monoclinic Cu2GeSe3 (010)/cubic BaSnO3 (110) heterostructure / ML-r²SCAN+rVV10 with HSE06 band edges / valence band offset of Cu2GeSe3 with respect to BaSnO3 2.7 eV
HgCd3Te4 (P1) / ML-r²SCAN+rVV10 / predicted VBM–CBM gap 0.8 eV
(103)-oriented CaInLa4S3Se3 surface (#99) / ML-r2SCAN / surface formation energy 0.5 J m-2
As2MnSr2 (#36) / ML-r²SCAN+rVV10 and HSE06 / ε∞ 7.9
Fm-3m Li2Se(110) on P21/c Pd7Se2(001) / ML-r²SCAN+rVV10 (remark: this method failed a lab check) / work of interfacial separation 1.3 J m-2
CrS6Ti2Zr (#146) / ML-r2SCAN / E_f -1.5 eV per atom
BaO5Sn2 (#62) / ML-HSE06 / predicted VBM–CBM gap 3.5 eV
amorphous cobalt-boron-phosphorus (82 at.% Co, 14 at.% B and 4 at.% P) / ML-r2SCAN (remark: a learned potential made the glass) / density (d) 8.4 g/cm3
(021)-oriented KRbSSe2V surface (#12), from the bulk band edges / ML-r²SCAN+rVV10 / valence band maximum below the vacuum level 4.0 eV
AlB2-type YSi2 (10-10)/fluorite CaF2 (110), coincidence cell 2 / ML-r²SCAN+rVV10 with HSE06 band edges (remark: this method failed a lab check) / Schottky barrier to the conduction band 3.3 eV
Pt2Mg (P-3m1), (10-11) surface / ML-r²SCAN+rVV10 / surface formation energy 1.9 J m-2
InGaP2 (110) with a LaH2 overlayer / ML-r2SCAN / interfacial energy σ -0.8 J m-2